Surrogate-model predictions for possibly hypothetical materials.

[ML-HSE06 with spin–orbit coupling] In0.25Al0.75As0.4375Sb0.5625/aluminum antimonide, coherently strained to (110)-oriented GaSb (remark: this method failed a lab check): valence band lineup (In0.25Al0.75As0.4375Sb0.5625 measured from AlSb) = -0.13 eV
[ML-r2SCAN+rVV10] La1 Se3 Y1(010) slab (space group Cmcm, #63): surface energy per unit area = 0.83 J m-2
[ML-r2SCAN+rVV10] amorphous Zn38Ga33W29 oxide (remark: a learned potential made the glass): ρ = 5.66 g/cm^3
[ML-r2SCAN] Mn impurity in Au at T = 550 K: grain-boundary segregation free energy ΔG_seg = -0.05 eV
[ML-r2SCAN] Fe3 In2 N2 Sr3(01-12) slab (space group R-3m, #166): r²SCAN adsorption energy of H2O = -0.87 eV
[an ML model of a learned potential] amorphous lanthanum silicon oxide (La0.68Si0.32O1.66): ρ = 5.27 g/cm^3
[ML-r2SCAN] N20 Ti19 (space group P-1, #2): B_0 = 281 GPa
[ML-HSE06 with spin–orbit coupling] In0.375Ga0.625Sb/indium arsenide, coherently strained to (001)-oriented AlAs (remark: this method failed a lab check): conduction band lineup (InAs measured from In0.375Ga0.625Sb) = -0.53 eV